Estimated by a model fitted to DFT

The interstitial Cr atom [0] in WS2 (P63/mmc) (bulk 2H) was studied in surrogate r2SCAN, where its energy barrier for diffusion (excluding formation) equals 1.06 eV.
Within ML-r²SCAN, diffusion of interstitial vanadium in monoclinic HfO2 (P21/c) (3+ charge state) is found to have a migration barrier of 2.51 eV.
Mobile interstitial Fe, q = +1 in zinc-blende ZnTe was studied in ML-estimated r2SCAN, where its hopping barrier for long-range diffusion equals 0.39 eV.
Within ML-estimated r2SCAN, Ni atom at an interstitial site [+3] in TiO2 (P42/mnm) (rutile) is found to have a migration enthalpy of 0.96 eV.